Q: What does ML-r2SCAN+rVV10 give for Ru(0001) on top of Sr2TiO4(001) (remark: this method failed a lab check)?
A: The work of separation is 1.03 J/m².

Q: What does ML-r2SCAN+rVV10 give for Ta(110) on top of SrO(001) (remark: this method failed a lab check)?
A: The work of separation is 1.27 J/m².

Task: estimate the ML-r2SCAN+rVV10 result for Sn(100) on top of LaGaO3(010) (remark: this method failed a lab check).
Answer: work of separation 1.43 J/m²

Task: estimate the ML-r2SCAN+rVV10 result for CuZn(110) on top of LaOCl(001) (remark: this method failed a lab check).
Answer: work of separation 0.30 J/m²